Machine-learning estimates for materials that may not exist (not calculations):

Formula; Method; Remark; Work of separation [J/m²]
hexagonal BN(0001)/cubic BaF2(110) interface; ML-r2SCAN+rVV10; this method failed a lab check; 0.27